Output of a DFT surrogate (not calculations):

- Ga3AuMg2 [P3m1, no. 156]: ML-r2SCAN daylight through a 10 nm film 12 %
- C19H14N4OS [P-1, no. 2], (010)-oriented surface, from the bulk band edges: ML-r2SCAN electron affinity 3.2 eV
- ZnIr2B2 [Fm-3m, no. 225]: ML-r2SCAN reflectance (633 nm) 44 %
- La5C4O [I4]: ML-r2SCAN interband ε2 (1.25 eV) 11